According to ML-r2SCAN+rVV10, Au1 Ga1 Te4 Zn2 [I-42m, #121] (at 300 kelvin) has a phonon thermal conductivity of the isotopically pure crystal of 1.48 W m⁻¹ K⁻¹.

At the ML-r2SCAN level, Nb14WMo [Cmmm] shows an intraband plasma frequency of 6.92 eV.

At the ML-r2SCAN+rVV10 level, single-layer PtTe2/ZrSiS shows a work of adhesion W_adh for rigid separation of 0.33 J m-2.

According to ML-HSE06, Mg1 O5 Si2(111) [Cmme, #67] (from the bulk band edges) has an ionization energy of 8.53 eV.

At the ML-r2SCAN+rVV10 level, non-crystalline In-Zn-Ga-O (cation ratio In:Zn:Ga = 59:23:18) (remark: a learned potential made the glass) shows a density of 6.38 g/cm3.

According to ML-r2SCAN+rVV10, Cd2 Cu1 Ga1 Se4(114) [I-42m, #121] has an ionization energy of 5.31 eV.

According to ML-r2SCAN+rVV10, single-layer PtS2/Td-MoTe2 has a work of adhesion W_adh for rigid separation of 0.29 J m-2.

At the ML-r2SCAN level, the Pr_Fe + Fe_Pr antisite pair in Fe13 Ge1 Pr6 [I4/mcm, #140] (charge: 0) shows an energy required to interchange two atoms on nearby lattice sites of 2.08 eV.